Learned estimates of DFT results for materials that may not exist (not calculations):

We ran ML-r2SCAN on Mg3YHf2O9 (P-3m1, #164) and found that its plasma frequency is 1.11 eV.
We ran ML-r2SCAN on Cu3Ga2Sb (Cmmm, #65) and found that its plasma frequency is 7.36 eV.
When Sr2AuTe (Cmcm) is calculated with ML-r²SCAN+rVV10, the plasma frequency is 2.73 eV.
We ran ML-r2SCAN on ZrW7 (Im-3m) and found that its plasma frequency is 5.98 eV.
When Co5Ni6Mn (Cmmm, #65) is calculated with ML-r2SCAN, the plasma frequency is 6.08 eV.
We ran ML-r2SCAN on La8CoRh5 (I-4, #82) and found that its plasma frequency is 1.97 eV.
When Mn2Be6Si (P-3m1, #164) is calculated with ML-r2SCAN, the plasma frequency is 3.39 eV.
When Cr7VN8 (I-42m, #121) is calculated with ML-r2SCAN, the plasma frequency is 2.06 eV.